Estimates for ideal, clean interfaces

We ran ML-r2SCAN+rVV10 on a film of FeSe2 (010) on MgSiN2 (010) and found that its work of separation (WoS) is 0.6 J/m^2.
We ran ML-r2SCAN+rVV10 on the interface between Hf (0001) and PdCoO2 (01−12) (remark: this method has passed no lab check, and failed one on pairs that react) and found that its interfacial cleavage energy is 4.3 J/m^2.
We ran ML-r2SCAN+rVV10 on P-62m Pd2Ge(11-21) on I4/mcm CuAl2(211) and found that its work of separation (WoS) is 2.6 J/m^2.
We ran ML-r2SCAN+rVV10 on a film of MgSe (100) on CaP (10-10) and found that its work of separation (WoS) is 1 J/m^2.
We ran ML-r2SCAN+rVV10 on P63/mmc Ti2GaN(0001) on I-42m Cu2CdSnTe4(001) (remark: this method failed a lab check: work of separation) and found that its work of separation (WoS) is 2.8 J/m^2.
We ran ML-r2SCAN+rVV10 on Be(0001) on NaTaO3(010) (orthorhombic perovskite structure) (remark: this method failed a lab check: a work of adhesion's change between two substrates) and found that its interfacial cleavage energy is 0.4 J/m^2.
When a film of Sn (101) on Ga4GeO8 (20-1) is calculated with ML-r2SCAN+rVV10 (remark: this method failed a lab check: work of separation), the work of separation (WoS) is 0.6 J/m^2.
When a film of ScRh3 (110) on CaF2 (111) is calculated with ML-r2SCAN+rVV10 (remark: this method failed a lab check: work of separation), the work of separation (WoS) is 0.7 J/m^2.
We ran ML-r2SCAN+rVV10 on P21/c Bi2O3(010) on Pnnm FeP2(001) and found that its work of separation (WoS) is 0.9 J/m^2.
We ran ML-r2SCAN+rVV10 on P63/mmc Ru(0001) on R-3m NaInSe2(10-14) (remark: this method failed a lab check: work of separation) and found that its work of separation (WoS) is 1.7 J/m^2.
When Im-3m Fe(111) on P-31m InSiTe3(0001) is calculated with ML-r2SCAN+rVV10 (remark: this method failed a lab check: work of separation), the work of separation (WoS) is 2 J/m^2.
We ran ML-r2SCAN+rVV10 on a film of CaSe (100) on AlInAs2 (100) [zincblende (110)] and found that its work of separation (WoS) is 0.4 J/m^2.